Estimated by a model fitted to DFT

Within estimated HSE06, substitutional Cd on the La site as a nearest neighbour of one Y atom in place of a host La atom in hexagonal La2O3 [P-3m1] is found to have a pair binding energy (Cd_La(0) + Y_La(0) → Cd_La–Y_La(0)) of 0.17 eV.
A complex of substitutional strontium on the gallium sublattice and an extra, interstitial cobalt atom in zinc-blende GaAs was studied in ML-predicted HSE06, where its binding energy (positive if they attract) (between neutral defects) equals 1.76 eV.
A Fe atom at an interstitial site beside a Sc atom occupying a Cd site in zinc-blende CdTe [F-43m] was studied in ML-estimated HSE06, where its energy released by the reaction Sc_Cd(+1) + Fe_i(+2) → Sc_Cd–Fe_i(+3) equals -0.51 eV.
H at an interstitial site next to Be occupying one Si site in α-quartz SiO2 was studied in estimated HSE06, where its binding energy, neutral complex from neutral partners equals 6.05 eV.